Properties predicted by machine learning for possibly hypothetical materials (not calculations)

We ran ML-RPBE on a Bi4 Ni3 Th3(332) slab (space group I-43d) and found that its N adsorption energy (RPBE) is -1.14 eV.
When the (111) surface of Pd3Bi (space group Pm-3m) is calculated with ML-r²SCAN, the E<sub>ad</sub> of S using r²SCAN is -1.16 eV.
When a Ba3 O7 Ti2(001) slab (space group I4/mmm) is calculated with an ML model of the study of adsorption in HSE06 (starting from r2SCAN+rVV10's structures), the HSE06 adsorption energy of CO is -0.40 eV.
When the (111) surface of La4Zn11 (space group P-1) is calculated with ML-r²SCAN, the E<sub>ad</sub> of F using r²SCAN is -2.52 eV.